{"formula": "monolayer HfSe2/VN (100)", "xc": "ML-r²SCAN+rVV10 with HSE06 band edges", "remark": "this method failed a lab check", "electron barrier [eV]": 0.20}
{"formula": "monolayer WSi2N4 on IrO2(110)", "xc": "ML-r²SCAN+rVV10 with HSE06 band edges", "remark": "this method failed a lab check", "electron barrier [eV]": 2.16}
{"formula": "monolayer BiOI/CoSi2 (111)", "xc": "ML-r²SCAN+rVV10 with HSE06 band edges", "remark": "this method failed a lab check", "electron barrier [eV]": 0.06}
{"formula": "monolayer GaTe/Pb (111)", "xc": "ML-r²SCAN+rVV10 with HSE06 band edges", "remark": "this method failed a lab check", "electron barrier [eV]": 0.44}